Machine-learning estimates, not calculations

1. cubic PrPt2(110)/orthorhombic YCrO3(100) junction: ML-estimated r²SCAN+rVV10 (remark: this method failed a lab check: work of separation) work of separation 2.5 J/m²
2. hexagonal Os(0001)/cubic CsPbF3(100) junction: ML-estimated r²SCAN+rVV10 (remark: this method failed a lab check: work of separation) work of separation 0.9 J/m²
3. cubic K(110)/hexagonal TaB2(10-11) junction: ML-estimated r²SCAN+rVV10 work of separation 1 J/m²
4. Pm-3m NbRh3(110) on Fd-3m YIr2(110): ML-estimated r²SCAN+rVV10 work of separation 5.4 J/m²
5. tetragonal Mo5Ge3(110)/hexagonal Dy(0001) junction: ML-estimated r²SCAN+rVV10 work of separation 3.4 J/m²
6. Fd-3m YRh2(110) on Cmc21 Si2N2O(100): ML-estimated r²SCAN+rVV10 (remark: this method failed a lab check: work of separation) work of separation 3.3 J/m²
7. tetragonal PrOI(001)/cubic SrZrO3(100) junction: ML-estimated r²SCAN+rVV10 work of separation 0.4 J/m²
8. hexagonal NbN(10-10)/trigonal CaMg2N2(10-11) junction: ML-estimated r²SCAN+rVV10 (remark: this method failed a lab check: work of separation) work of separation 1 J/m²
9. P63/mmc ScTe(10-13) on R3m InSe(0001): ML-estimated r²SCAN+rVV10 (remark: this method failed a lab check: work of separation) work of separation 1.2 J/m²
10. cubic Si(111)/cubic KBr(100) junction: ML-estimated r²SCAN+rVV10 work of separation 0.4 J/m²
11. cubic HoRh(100)/trigonal ZrSe2(0001) junction: ML-estimated r²SCAN+rVV10 (remark: this method failed a lab check: work of separation) work of separation 1.9 J/m²
12. tetragonal ZrAl3(001)/TaN(11-20) [P-62m] junction: ML-estimated r²SCAN+rVV10 work of separation 2.9 J/m²